Crystal; Symmetry; Theory; Mean electron mass [m_e]
KNa10LiC12O24; P-1; ML-r2SCAN+rVV10; 7.9
NaCsNpSe3; P2_1/m; ML-r2SCAN; 12.0
Cs4SCl2; I4_1/amd; ML-r2SCAN+rVV10; 0.44
Cs2FeS4; Pnma; ML-r2SCAN+U; 3.0
Ba4Mg9H26; P2_1; ML-r2SCAN; 1.10
Al2ReCl6; Pmmm; ML-r2SCAN+rVV10; 5.8
C13H16BSO2; C2/c; ML-r2SCAN+rVV10; 5.3
KBiTe2; R-3m; ML-r2SCAN+rVV10; 0.194